Note: every value here is a machine-learned estimate of the named method's result; none was calculated or measured. Some random noise has been added.

In ML-estimated HSE06, the complex binding energy (neutral pair from neutral constituents, energy cost of separating the pair) associated with a nearest-neighbor Ti<sub>Si</sub>–Zn<sub>i</sub> pair in 3C-CSi (F-43m) is about 0.9 eV.
The entry for an overlayer of Cu(111) on MoSi-terminated A15-type Mo3Si(001) with sulfur at 9.5 atoms per nm² at the buried interface (remark: this method has passed no lab check, and failed one on pairs that react) records the ML-estimated r2SCAN+rVV10 relaxed adhesion energy (work per area to split the interface, minimized over which surface keeps the impurity) as 1.7 J m-2.
Going by ML-estimated r2SCAN, the best-site segregation energy (interface minus semiconductor interior) for one nitrogen atom in place of a host Si atom placed at the ZrH-on-Si(110) interface (remark: an idealized interface) should be about -3.6 eV.
For the NiAl(110)/FeB-type TiB(101) stack with nitrogen at 4.3 atoms per nm² between the layers (remark: not checked against measurements), we find the ML-estimated r2SCAN relaxed separation work to be about 1.91 J m-2.
With the ML-estimated r2SCAN functional, the relaxed separation work (lower of the values for leaving the impurity on the film or on the substrate) for Bi(0001) deposited over sulfur at an areal density of 6.5 nm^-2 on CuAl2-type Ta2Si(101) (remark: not checked against measurements) works out to about 0.05 J m-2.
Applied to a vacancy–cobalt defect pair (V$_{Ge}$–Co$_{i}$) in α-quartz germania (#152), ML-estimated HSE06 gives the E$_{b}$ for neutral defects (energy released on pairing) as 9.4 eV.
For a pair made of F substituting for Si and Sr substituting for Ge in zinc-blende Si0.5Ge0.5 (alloy in an ordered configuration), the ML-estimated HSE06 association energy (positive = bound) for neutral pair from neutral constituents is 3.7 eV.
The short answer is that the ML-estimated r2SCAN work of separation (relaxed separated slabs minus the joined interface, per unit area, with the impurity on its preferred side) for the Co(0001)/Ga2O3(100) (β-gallia type) junction incorporating nitrogen at 11.4 atoms per nm² (remark: not checked against measurements) is 0.3 J m-2.
System: a pair made of an Au substitutional and a La substitutional in cubic C (Fd-3m); functional: ML-estimated HSE06; binding energy for neutral defects (positive means attraction): about 1.1 eV.
Modelling copper replacing germanium paired with indium replacing germanium in zinc blende SiGe (long-range-ordered alloy) with ML-estimated HSE06, one finds that the complex binding energy (positive = bound) for neutral pair from neutral constituents is about 0.8 eV.
For a system consisting of a Pd–Ag defect pair (Pd<sub>i</sub>–Ag<sub>i</sub>) in silicon, the ML-estimated HSE06 binding energy (positive if they attract) (between neutral defects) is 0.9 eV.
For In(101) in contact with B-terminated aluminium diboride-type MgB2(0001) across an interface containing fluorine at an areal density of 12.3 nm^-2 (remark: this method has passed no lab check, and failed one on pairs that react), the relaxed work of separation (cost per unit area of detaching the film, with the impurity on the more favourable face) at the ML-estimated r2SCAN+rVV10 level of theory is 1.00 J m-2.
As for Ni(001) deposited over chlorine impurities at 1.4e15 cm⁻² on ZrO2(-111) (baddeleyite type) (remark: this method failed a lab check: a work of adhesion's change between two substrates), the interfacial work of separation with ML-estimated r2SCAN+rVV10 comes out at about 0.75 J m-2.
